Estimates, from a fitted model

# ML-estimated fundamental gap [electron volts]; ML-estimated thermal conductivity [W/(m K)]
MgP2Sn = 1.92, 7.8
In1.81Pt0.19O3 = 2.88, 4.55
ScGaO3 = 4.93, 11.5
Li0.05Na0.95Zn4La3O9 = 3.74, 1.98
PbTb3O7 = 2.71, 1.88
NaInBr4O12 = 4.82, 1.25
Rb0.75Cs0.25I = 5.72, 1.02
Li0.03K2.97Bi = 0.44, 0.93
Bi2S4Zn = 1.37, 0.90
ZnC2S2N2 = 4.17, 2.46
Rb4Te(CoI4)3 = 1.55, 0.452
Gd3ONS2 (C2/m) = 2.61, 2.17
Sr2Ca2TlCr5Te12 = 0.30, 0.76
MnCl1.97F0.03 = 5.46, 2.44
ScN0.893Si0.047 = 1.19, 15.1
Ge0.85Sn0.15Sb4Te7 = 0.38, 0.74
EuTe0.95S0.05 = 2.05, 2.04
AgYS2 = 2.59, 1.17
SnHgEuSe4 = 1.79, 0.65
Lu7RbO11 = 5.42, 3.46
Fe3Cd5O9Cl (Cm) = 2.03, 3.52
YZnAgAs1.85P0.15 = 0.64, 1.55
C0.95Co0.05 = 2.57, 82
HgTl2GeS4 = 2.11, 0.444